Machine-learning estimates, not calculations

compound  functional  remark  work of interfacial separation [J/m^2]
Pb(110)/BaF2(110)  ML-estimated r²SCAN+rVV10  this method failed a lab check: work of separation  0.28
Pbam Y4C5(010) on Fm-3m PbTe(100)  ML-estimated r²SCAN+rVV10  this method failed a lab check: work of separation  1.29
NbSe2(0001)/LiI(100)  ML-estimated r²SCAN+rVV10  this method failed a lab check: work of separation  0.25
Sm(0001)/BeSe(111)A  ML-estimated r²SCAN+rVV10  this method failed a lab check: work of separation  1.9